{"formula": "CoZnSiP7", "sg": "P21", "case": "(001) surface", "xc": "ML-DFT-r2SCAN", "ionization potential [eV]": 5.18}
{"formula": "tetragonal Ga2CuAsS2", "sg": "I-4m2", "case": "nitrogen replacing sulfur", "xc": "ML-DFT-HSE06", "remark": "further charges may be stable", "acceptor level (0/-) above E_v [eV]": 0.48}
{"formula": "glassy Ge9Sb11Te80", "xc": "ML-r2SCAN with HSE06's shift", "remark": "a learned potential made the glass; this method failed a lab check", "predicted Tauc gap [eV]": 0.52}
{"formula": "orthorhombic AlPtSi", "sg": "Cmce", "xc": "ML-r2SCAN, quasi-harmonic to first order", "r2SCAN-calculated average linear thermal expansivity at T = 300 K [ppm/°C]": 8.6}
{"formula": "Fe(110) on ZnO(11−20) (wurtzite structure)", "xc": "ML-r2SCAN+rVV10 with HSE06 band edges", "n-type barrier height [eV]": -0.10}
{"formula": "glassy Ge46Si17Te37", "xc": "an ML model of a learned potential", "ρ [g/cm3]": 4.81}
{"formula": "orthorhombic LaCaSi2", "sg": "Pmc21", "xc": "ML-DFT-r2SCAN", "predicted bandgap energy [eV]": 0.00}
{"formula": "SrZn2P2 (0001) [P-3m1] with a HgCdO2 (11-1) [C2/m] overlayer", "xc": "ML-r2SCAN+rVV10 with HSE06 band edges", "valence band offset of HgCdO2 with respect to SrZn2P2 [eV]": -1.68}
{"formula": "WS2 (0001) [P63/mmc] on a NaHoS2 (10-14) [R-3m] substrate", "xc": "ML-r2SCAN+rVV10", "remark": "this method failed a lab check", "ideal work of separation [J/m2]": 0.35}
{"formula": "amorphous Si10Ge8Se82", "xc": "ML-DFT-r2SCAN", "remark": "a learned potential made the glass", "static dielectric constant": 7.17}
{"formula": "InAs/In0.9375Ga0.0625As0.5Sb0.5 on InAs(110)", "xc": "ML-HSE06+SOC", "remark": "this method failed a lab check", "valence band offset of InAs with respect to In0.9375Ga0.0625As0.5Sb0.5 [eV]": -0.54}
{"formula": "amorphous Co63Nb22P15", "xc": "ML-DFT-r2SCAN", "remark": "a learned potential made the glass", "ρ [g/cm3]": 8.41}
{"formula": "triclinic Nb12Li11O36", "sg": "P1", "xc": "ML-DFT-r2SCAN", "hole eff. mass [m₀]": 7.9}
{"formula": "CuAu (101) on top of Ti2N (111) (anti-rutile structure)", "xc": "ML-r2SCAN+rVV10", "remark": "this method failed a lab check", "ideal work of separation [J/m2]": 2.70}
{"formula": "TiPt8 on BAs(110)", "xc": "ML-r2SCAN with HSE06 band edges", "remark": "this method failed a lab check", "n-type barrier height [eV]": 1.39}
{"formula": "6H-perovskite CoBa3Sb2O9", "xc": "ML-DFT-HSE06", "electronic dielectric constant": 3.83}
{"formula": "glassy 70.2SiO2·17B2O3·12.9GeO2", "xc": "ML-r2SCAN+rVV10", "remark": "a learned potential made the glass", "ρ [g/cm3]": 2.29}
{"formula": "orthorhombic PbHgP14", "sg": "Pnma", "case": "carbon replacing phosphorus, Δμ at the growth limit of lowest defect ΔH_f", "xc": "ML-r2SCAN with HSE06 band edges", "remark": "further charges may be stable", "formation energy with the Fermi level at midgap [eV]": 1.89}
{"formula": "monoclinic MoWSc2C3", "sg": "Cm", "xc": "ML-DFT-r2SCAN", "bulk modulus B [GPa]": 193}
{"formula": "monoclinic As2O5", "sg": "C2/m", "xc": "ML-DFT-r2SCAN", "remark": "without LO-TO splitting", "highest-frequency Γ mode without LO–TO splitting [1/cm]": 977}
{"formula": "triclinic PdTaBaK5Cl2O8", "sg": "P-1", "xc": "ML-DFT-r2SCAN", "enthalpy of formation [eV atom⁻¹]": -2.06}
{"formula": "tetragonal MoZn2SrN4", "sg": "I-42m", "case": "temp. 300 K", "xc": "ML-DFT-r2SCAN", "monoisotopic lattice thermal conductivity [W/(m·K)]": 6.5}
{"formula": "monoclinic V5LaO10", "sg": "C2/m", "xc": "ML-r2SCAN+U", "conduction-band effective mass [m₀]": 4.2}
{"formula": "orthorhombic VBa2N3", "sg": "Cmce", "case": "hydrogen interstitial", "xc": "ML-DD-RSH-CAM", "remark": "further charges may be stable", "acceptor level (0/-) above E_v [eV]": 2.52}